Estimates, from a fitted model

For each compound: ML-estimated thermal conductivity [W/(m K)]; ML-estimated enthalpy of formation from the elements [eV per atom]; ML-estimated Debye temperature [K]; ML-estimated linear thermal expansion coefficient [10⁻⁶ K⁻¹]
Zr$_{1.0528}$Sc$_{0.0672}$Ir$_{0.98}$Sb$_{0.9}$: 6.2 -1.0 288 7.0
CdFeSO: 3.4 -1.0 267 9
K11Zn2Sb5: 1.0 -0.52 166 32
Li$_2$CuAs: 4.2 -0.57 377 23
Ni0.8Co0.2GeO3: 4.6 -1.7 536 9
SrCdBi2: 15 -0.56 153 20
Sr$_3$Zn$_2$Br$_6$Cl$_4$: 0.62 -2.1 181 25
RbMgBi: 2.6 -0.56 187 23
La$_2$GaFeO$_6$ (R-3, No. 148): 4.3 -2.9 461 10
DyRu4Sb12: 2.3 -0.34 262 10
Nb0.32Ta0.68Ni2Te2: 4.2 -0.41 190 13
manganese tetrafluoride (MnF$_4$) (I-43m, No. 217): 2.3 -2.3 296 23
RbBaCl$_3$: 1.0 -2.7 175 32
BaNaY$_3$Te$_6$: 0.78 -1.6 184 17
HfInGaNi: 18 -0.48 299 12
Nb$_{3.5}$SnTe$_4$Zr$_{0.5}$: 1.1 -0.55 225 12
Sr$_3$AlP$_3$: 1.6 -1.2 312 13
Fe2P3: 12 -0.46 697 10
Na$_3$Sr$_3$InSb$_4$: 1.0 -0.79 205 19
Ca$_3$In$_6$AsPO$_{17}$: 2.1 -2.3 399 10
Cs8PtO6: 0.74 -1.3 141 25
Ba$_{0.43}$Ca$_{0.57}$F$_2$: 3.3 -4.2 369 20
Br$_4$Re: 1.3 -0.47 124 29
Sr$_2$S$_3$: 2.0 -1.9 283 15